Machine-learning estimates, not calculations

ML-r2SCAN+rVV10 gives cubic TaIr3(111) on a fcc Pt(110) substrate a W_sep of 4.48 J/m2. ML-r2SCAN+rVV10 predicts that Im-3m W(110) on P-3m1 Ag2F(01-11) has a W_sep of 2.38 J/m2. ML-r2SCAN+rVV10 gives cubic TmAu(110) on an orthorhombic Si2CN4(100) substrate (remark: this method failed a lab check: work of separation) a W_sep of 2.13 J/m2. ML-r2SCAN+rVV10 predicts that rock-salt PaN(100) on a tetragonal ZnGa2Se4(100) substrate (remark: this method failed a lab check: work of separation) has a W_sep of 1.13 J/m2.